Estimated by a model fitted to DFT

[ML-predicted HSE06] beta-Ga2O3 (space group C2/m), Mn on Ga's site next to S on O's site: E_bind for EF = Ev + Eg/2 (energy released on pairing) = 0.14 eV